Estimates for ideal, clean interfaces

| Formula | Functional | Remark | Result |
|---|---|---|---|
| Sn(100)/HfO2(111) (baddeleyite structure) | estimated r²SCAN+rVV10 | this method failed a lab check: a work of adhesion's change between two substrates | interface separation energy 0.48 J/m² |
| Cmcm YGe(010) on Pnma CaZrO3(100) | estimated r²SCAN+rVV10 | this method failed a lab check: work of separation | work of separation per unit area 1.38 J/m² |
| DyNiSb(110) covered by Hf(0001) | estimated r²SCAN+rVV10 | this method failed a lab check: work of separation | work of separation per unit area 2.96 J/m² |
| Pt2Si(112) covered by Sn(100) | estimated r²SCAN+rVV10 | - | work of separation per unit area 1.86 J/m² |